Calculated results with some random noise added

hafnon, HfSiO4, La-on-Hf substitution immediately neighbouring the H_i defect
functional: approximate HSE06
energy gain upon La_Hf(-1) + H_i(-1) → La_Hf–H_i(-2): -0.2 eV

monoclinic HfO2, complex of the C_O substitutional defect and one Sn atom in place of a host Hf atom at nearest-neighbour separation
functional: approximate HSE06
remark: some electrons of C_O–Sn_Hf(-4) may be the host's own
binding energy (positive if they attract) (C_O(-2) + Sn_Hf(-2) → C_O–Sn_Hf(-4)): -0.9 eV

bixbyite In2O3, complex of N in place of one O atom and a F atom at an interstitial site
functional: approximate HSE06
remark: N_O–F_i(0) can rearrange into a lower defect; the host may rearrange around N_O–F_i(0); N_O–F_i can rearrange into a lower defect; F_i can rearrange into a lower defect
binding energy (positive if they attract) (between neutral defects): 1.35 eV

zinc-blende BAs, complex of a H atom at an interstitial site and a H interstitial
functional: approximate HSE06
complex binding energy, H_i(0) + H_i(0) → H_i–H_i(0): 2.45 eV

InGaZnO4 (P2/m), complex of silicon on the gallium site and an extra, interstitial fluorine atom, an ordered alloy
functional: approximate HSE06
remark: Si_Ga–F_i(0) can rearrange into a lower defect; Si_Ga–F_i can rearrange into a lower defect; F_i can rearrange into a lower defect
binding energy (positive if they attract) (between neutral defects): 3.03 eV

bulk 2H-MoS2, Cl_S-H_i pair
functional: approximate HSE06
equilibrium binding energy at the valence band's top: 0.32 eV

α-SnO (P4/nmm), substitutional F on the O sublattice beside a F atom occupying an O site
functional: approximate HSE06
charge-neutral pair binding energy: -0.71 eV

zinc-blende GaAs (F-43m), Te on As's site next to a vacancy of Ga
functional: approximate HSE06
remark: v_Ga can rearrange into a lower defect
pair binding energy (Te_As(+1) + v_Ga(-2) → Te_As–v_Ga(-1)): 0.95 eV

wurtzite GaN (P63mc), Li_Ga substitutional defect directly beside F on the N sublattice
functional: approximate HSE06
binding energy in the neutral charge state: 6.35 eV

cubic BN, B monovacancy and the C-on-B substitution on neighbouring sites
functional: approximate HSE06
reaction energy gain for C_B(+1) + v_B(-1) → C_B–v_B(0): 1.28 eV

3C-SiC, H_i interstitial beside a vacant Si site
functional: approximate HSE06
remark: v_Si–H_i can rearrange into a lower defect; v_Si can rearrange into a lower defect
neutral binding energy: 4.94 eV

α-quartz SiO2 (P3221), Sn_Si substitutional defect directly beside the Si vacancy
functional: approximate HSE06
remark: Sn_Si–v_Si(-1) can rearrange into a lower defect; Sn_Si–v_Si can rearrange into a lower defect
binding energy (attraction positive) for Sn_Si(0) + v_Si(-1) → Sn_Si–v_Si(-1): 3.17 eV

wurtzite AlN, nearest-neighbor pair of Li substituting for Al and substitutional Li on the Al sublattice
functional: approximate HSE06
remark: the host may rearrange around Li_Al–Li_Al(0); Li_Al–Li_Al can rearrange into a lower defect
neutral binding energy: 1 eV

β-Ga2O3 (C2/m), Ca-on-Ga substitution in the first coordination shell of substitutional Ge on the Ga site
functional: approximate HSE06
binding energy in the neutral charge state: 4.15 eV

diamond cubic Si (Fd-3m), Sn substituting for Si and the Bi_Si substitutional defect side by side
functional: approximate HSE06
binding energy (positive if they attract) (Fermi level at the valence band's top): 0.08 eV

C (Fd-3m), P at a site normally held by C adjacent to a single H interstitial
functional: approximate HSE06
pair binding energy (P_C(+1) + H_i(0) → P_C–H_i(+1)): 0.54 eV

Ge-I, nearest-neighbor pair of a Si_Ge substitution and Si in place of one Ge atom
functional: approximate HSE06
equilibrium binding energy at mid-gap: -0.23 eV

monoclinic ZrO2, nearest-neighbour configuration of F at a site normally held by O and the F-on-O substitution
functional: approximate HSE06
binding energy for all-neutral constituents: -0.2 eV

cubic Y2O3, Ca_Y-Ca_Y pair
functional: approximate HSE06
defect-pair binding energy for Ca_Y(0) + Ca_Y(0) → Ca_Y–Ca_Y(0): 0.26 eV

theta-Al2O3, Ga on Al's site next to Mg on Al's site
functional: approximate HSE06
binding energy (positive if they attract) (Ga_Al(0) + Mg_Al(-1) → Ga_Al–Mg_Al(-1)): 0.14 eV

anatase (TiO2), complex of Mg substituting for Ti and N substituting for O
functional: approximate HSE06
binding energy evaluated at the conduction band's bottom: -0.61 eV

SiGe, ordered as zinc blende (the real alloy is random), As substituting for Si next to interstitial H
functional: approximate HSE06
remark: As_Si–H_i can rearrange into a lower defect
complex binding energy for total charge +2: -0.6 eV

rutile SnO2, F occupying one O site next to one F atom in place of a host O atom
functional: approximate HSE06
E_B (neutral): -0.4 eV

quartz-type GeO2, substitutional yttrium on the germanium sublattice next to yttrium replacing a germanium atom
functional: approximate HSE06
remark: Y_Ge can rearrange into a lower defect
binding energy (positive if they attract) (between neutral defects): 3 eV